Properties predicted by machine learning for known or invented materials

At the ML-r2SCAN meta-GGA level, ZnSi2 (I4/mmm) shows an estimated bandgap energy of 0.0 eV. According to ML-r2SCAN meta-GGA, the Ti-Co-Au-Pt compound TiCoAuPt (P-6m2) has a ħω_p of 2.5 eV. At the ML-r2SCAN meta-GGA level, an isolated Pt solute atom in palladium shows a heat of solution ΔH_sol from the pure element of -0.1 eV. According to ML-r2SCAN meta-GGA, amorphous (SiO2)0.649(Y2O3)0.209(Al2O3)0.142 (remark: a learned potential made the glass) has an estimated band gap including tail states of 4.6 eV. At the ML-HSE06 hybrid DFT level, amorphous Ga6Pb4Sb10Se80 (at.%) (remark: a learned potential made the glass) shows an estimated Eg (without band tails) of 1.6 eV. According to ML-r²SCAN+rVV10, Pd(001) on Ta-ended TaN(0001) (tungsten carbide structure) (remark: this method failed a lab check) has an ideal work of separation of 5.9 J m⁻². At the ML-r²SCAN+rVV10 with HSE06 band edges level, R-3m AgScO2(0001) on P63/mmc WS2(0001) shows a band offset VBM(AgScO2) − VBM(WS2) of 0.5 eV. At the ML-r2SCAN meta-GGA level, a (211)-oriented surface of Be-Nb-Ru-Pt compound Be6Nb2Ru3Pt6 (Pm-3n) shows a vacuum work function of 4.6 eV. According to ML-r²SCAN+rVV10 with HSE06 band edges, Li (110)/KTaO3 (110) (cubic perovskite structure) has a barrier height ΦBn of -0.6 eV. At the ML-r2SCAN meta-GGA level, an isolated Rh solute atom in hafnium (P63/mmc) shows a heat of solution ΔH_sol from the pure element of -0.2 eV. According to ML-r²SCAN+rVV10 with HSE06 band edges, monolayer phosphorene on Cu(100) (remark: this method failed a lab check) has a barrier height ΦBn of 0.4 eV. According to ML-r²SCAN+rVV10 with HSE06 band edges, Pt3Sn(111) on ZnF2(100) (rutile structure) has a barrier height ΦBn of 1.5 eV. According to ML-r²SCAN+rVV10, a TiN (100)/NaInS2 (10-14) stack (remark: this method failed a lab check) has an ideal work of separation of 0.8 J m⁻². At the ML-r²SCAN+rVV10 level, ML BiOCl in contact with Tl (10-10) shows an energy per unit area to separate the interface into unrelaxed slabs of 0.3 J m⁻². At the ML-r²SCAN+rVV10 level, V2CdH5C4ClO3 (I-4) shows an electron effective mass of 7 m_e. At the ML model of the study of a defect (r²SCAN, against HSE06's band edges) level, the hydrogen interstitial in AgB2TaSe4 (P-42m) (remark: further charges may be stable) shows an energy of formation of the defect with the Fermi energy at the gap centre, in the growth limit that favours it of 1.3 eV. According to ML-r²SCAN+rVV10 with HSE06 band edges, lithium replacing magnesium in ordered Mg0.5Zn0.5Te (P-4m2) (remark: further charges may be stable) has a (0/-) CTL above the VBM of 0.3 eV. According to ML-r²SCAN+rVV10 with HSE06 band edges, the Al (111)/CaZnF4 (001) interface (remark: this method failed a lab check) has a barrier height ΦBn of 1.2 eV. According to ML-r²SCANh, Li2Eu2TeS2 (R-3m) (remark: without LO-TO splitting) has a highest phonon wavenumber at q = 0 (without LO–TO splitting) of 384 1/cm. According to ML-r²SCAN+rVV10, the (112) surface of AgBCl4 (I41/acd) has a surface energy per unit area of 0.2 J m⁻². According to ML-r²SCAN+rVV10, amorphous Ag18Si6Te76 (at.%) (remark: a learned potential made the glass) has a Young's modulus of 28 GPa. According to ML-r2SCAN meta-GGA, NiBiZn7Sn3S16 (P212121) has a compression modulus of 53 GPa. According to ML-HSE06 hybrid DFT, amorphous As69Se25Te6 (remark: a learned potential made the glass) has an estimated Eg (without band tails) of 1.8 eV. At the ML-r2SCAN meta-GGA level, a-SiO2/(Th,Sr)Ox/a-HfO2 (Th:Sr = 75:25 in the interlayer) (remark: a learned potential made the glass; this method failed a lab check; the HfO2 is largely crystalline) shows a Vt shift of -0.61 V.